A fitted model's guesses for materials that may not exist.

ML-HSE06 + spin-orbit coupling gives MgS0.5625Se0.4375/In0.4375Ga0.5625P on AlAs0.625P0.375(001) (remark: this method failed a lab check) an electron barrier from the first layer into the second of -0.25 eV.